Machine-learning estimates for possibly hypothetical materials (not first-principles results)

[ML-r²SCAN] NiGa2 (P63/mmc): incompressibility = 126 GPa
[ML-r²SCAN with HSE06 band edges] orthorhombic ScYO3 (Ibca, orthorhombic), Zn at the Y position (ZnY) (remark: further charges may be stable): E(0/−) - E_VBM = 1.28 eV
[ML-DD-RSH-CAM] Ca2Hf7O16 (R-3), V on Hf's site (remark: further charges may be stable): E(+/0) - E_VBM = 2.16 eV
[ML-r²SCAN+rVV10] cubic RbCaF3(110)/tetragonal CaMoO4(001) interface (remark: this method failed a lab check): ideal work of separation = 0.94 J m⁻²
[ML-GGA-PBEsol] orthorhombic Ca2Sc2NbB2W2 (Cmcm, orthorhombic): incompressibility = 66 GPa
[ML-r²SCAN] tetragonal ReLa2O5 (I4/m, tetragonal): hole effective mass = 4.3 m_e
[ML-HSE] monoclinic ordered Cs1.5Rb0.5PbGe (C2, monoclinic): predicted energy gap = 1.19 eV
[ML-r²SCAN] glassy Ge30S25Te24Sb21 (remark: a learned potential made the glass): static k value = 28.2
[ML-r²SCAN] a-SiO2/(Po,Be)O_x/a-HfO2 (Po:Be = 75:25 in the interlayer) (remark: a learned potential made the glass; this method failed a lab check; the HfO2 is largely crystalline): Vth change = -0.777 V
[ML-r²SCAN] largely disordered Tl3Ir on amorphous HfSiO4 with 2 O/nm² between them (remark: a learned potential made the glass): work of separation W_sep without relaxation = 0.95 J m⁻²
[ML-r²SCAN] rhombohedral In4Nb2N5(10-17) surface (R-3m, rhombohedral): surface energy per unit area = 0.51 J m⁻²
[ML-r²SCAN] tetragonal Ru2Ni6Ga6Ti3 (P4/mmm, tetragonal): heat of formation = -0.50 eV/atom
[an ML model of a dielectric-dependent hybrid + SOC] β-AlGa0.75In0.25O3/β-In0.5Al1.5O3 interface, strained to β-Ga2O3 (010) (remark: this method failed a lab check): ΔE_c (second layer relative to the first layer) = 0.19 eV
[ML-r²SCAN+D4] CaMgO2 (Pmmn): heat of formation = -3.06 eV/atom
[ML-GW (G0W0@r²SCAN)] Y2CoMnO6 (P21/c): predicted energy gap = 1.81 eV
[ML-HSE06 + SOC] Hg0.375Cd0.25Mg0.375S/CdSe on InP(110) (remark: this method failed a lab check): ΔE_c (second layer relative to the first layer) = 0.06 eV
[ML-r²SCAN] crystalline Mo3ZrN4/a-ZrO2, with 2 O/nm² at the interface (remark: a learned potential made the glass; this method failed a lab check): Φ_m,eff = 4.18 eV
[ML-r²SCAN] orthorhombic Pt6CrNb (Pmm2, orthorhombic): rigidity modulus = 93 GPa
[ML-r²SCAN] Ca2Pd4GaAs3 (P-4m2): incompressibility = 101 GPa
[ML-HSE] triclinic Ba4Mg2B3Ru9O15N9 (P1, triclinic): static k value = 16.0
[ML-r²SCAN+rVV10] tetragonal HgCdTe2(100) [zincblende (110)]/tetragonal InGaAs2(001) [zincblende (100)] interface (remark: this method failed a lab check): ideal work of separation = 0.55 J m⁻²
[ML-r²SCAN] rhombohedral AlCu5S4 (R3m, rhombohedral), temperature: 300: isotopically pure average lattice thermal conductivity at room temperature (r2SCAN, BTE) = 1.14 W/m-K
[ML-r²SCAN on a learned potential's paths] tetragonal CdLa2S4 (I-42d, tetragonal), Cd vacancy migration, ion charge: 2, path: the easiest: migration barrier = 0.93 eV
[ML-r²SCAN] Fr4Ba5Mn4Se2O12 (R-3m): rigidity modulus = 24.6 GPa